Surrogate-model predictions

Formula	Space group	System	Method	Result
HfSiO4	I41/amd	Re interstitial in the +3 charge state, zircon-type	ML-predicted r2SCAN	activation energy for migration 1.27 eV
zinc-blende BAs	-	vacancy-mediated Lu_B (V_B partner), q = +1	ML-estimated r2SCAN	migration barrier 4.16 eV
SiC	-	0 state of N substituting C and migrating via a C vacancy, 4H	ML-predicted r2SCAN	migration energy 3.75 eV
TiO2	-	+3 state of interstitial Zn, anatase	surrogate HSE06	migration barrier 0.99 eV
wurtzite BeO	-	Ge_Be with a neighbouring V_Be, q = 0	estimated r2SCAN	migration energy 2.38 eV
GaSb	-	mobile interstitial Sr with charge +2, zinc-blende	estimated HSE06	hopping barrier for long-range diffusion 1.42 eV
BN	F-43m	Au atom at an interstitial site in the +1 charge state, zinc-blende	ML-predicted HSE06	activation energy for migration 0.95 eV
SnO2	-	Co_i, q = 0, rutile	estimated r2SCAN	migration barrier 0.26 eV